Rough figures, taken from calculations and perturbed at random

Task: estimate the approximate HSE06 result for C substituting for O paired with Zr at an Al site in alpha-Al2O3 (space group R-3c).
Answer: pair binding energy at total charge +3 -0.66 eV

Q: What does approximate HSE06 give for a single Al atom replacing Si immediately neighbouring C on the Si sublattice in 3C-SiC?
A: The complex binding energy for total charge -1 is 0.11 eV.

Q: What does approximate HSE06 give for a nearest-neighbor pair of Sn at a Hf site and a S atom occupying an O site in monoclinic HfO2 (space group P21/c) (remark: the host may rearrange around S_O–Sn_Hf(+6); S_O–Sn_Hf(+6) may not be converged; the host may rearrange around S_O(+6); S_O(+6) may not be converged; a level of S_O–Sn_Hf may be missing)?
A: The binding energy associated with S_O(+6) + Sn_Hf(0) → S_O–Sn_Hf(+6) is -0.02 eV.